Machine-learning estimates, not calculations

baddeleyite (ZrO2), Li_i–O_i complex | estimated DFT-HSE06 | association energy (positive if bound) for neutral defects 2.69 eV
zinc-blende SiGe (F-43m), vacancy of Si next to interstitial K, an ordered alloy | ML-DFT-HSE06 | association energy (positive if bound) for V_Si^{2-} + K_i^{+} -> (V_Si-K_i)^{-} 1.33 eV
Ge, Bi_Ge–V_Ge complex | estimated DFT-HSE06 | association energy (positive if bound) for Bi_Ge^{+} + V_Ge^{-} -> (Bi_Ge-V_Ge)^{0} 1.33 eV
Si, As_Si–Ta_Si complex | surrogate DFT-HSE06 (remark: shallow levels aren't counted) | (+/0) charge transition level above the VBM 0.84 eV